# ML estimates for materials that may not exist (not first-principles results)

We ran ML-r²SCAN on Y$_{2}$NbRh$_{3}$ (Cm, monoclinic) and found that its interband ε2 (5 eV) is 9.5.